Estimates from a network trained on simulations for real and hypothetical materials (not simulated directly)

Compound, Space group, System, Method, Remark, Result
TiNbCAs, P-6m2, -, ML-r²SCAN, -, plasma energy ħω_p 2.51 eV
MoNi4 contact on InGaAs2(001), -, -, ML-r²SCAN, -, interfacial energy 0.75 J/m²
a-(Ta2O5)0.261(SiO2)0.507(Al2O3)0.231, -, -, ML-r2SCAN with HSE06's shift, a learned potential made the glass; this method failed a lab check, estimated Tauc gap energy ET 5.07 eV
Au(001)/rock salt-structured CaO(001) stack, -, -, ML-r2SCAN+rVV10 with HSE06 band edges, -, n-type SBH 3.43 eV
rhombohedral SmOF, -, "neutral v_{F} defect, F-rich regime", ML-r²SCAN, -, E_form 6.64 eV
Ca3Se2O, Cc, v_{Se} defect, ML-DD-RSH-CAM, further charges may be stable, ε(0/-1) − Ev 4.51 eV
BaAlSiN3, Cc, -, ML-r²SCAN, -, bulk modulus 154 GPa
La2MgSn8, P4/mmm, -, ML-r²SCAN, -, electron-phonon resistivity at 300 K 39.8 uOhm cm
NiAl(110)/WSi-terminated W5Si3-structured W5Si3(110) stack, -, -, ML-r2SCAN+rVV10, this method failed a lab check, interfacial cleavage energy 3.81 J/m²
Mn2V6Co2Ru9, Cccm, -, ML-r²SCAN, -, bulk modulus 244 GPa
(001) Am2ScCrO6 surface, P21/c, from the bulk band edges, ML-HSE06, -, VBM depth below vacuum 4.62 eV
(101) DyPt3Sb2 surface, Imma, -, ML-r²SCAN, -, vacuum work function 4.43 eV
Pd(111)/A-type sesquioxide-structured La2O3(0001) stack, -, -, ML-r2SCAN+rVV10 with HSE06 band edges, -, n-type SBH 2.92 eV
InV4Te6Se2, Imm2, -, ML-HSE06, -, estimated band gap Eg 0.72 eV
Ni2HfO4, I41/amd, -, ML-r2SCAN+U, -, G 54 GPa
AuSrF6, P-1, -, ML-r2SCAN and HSE06, -, optical permittivity ε_opt 2.97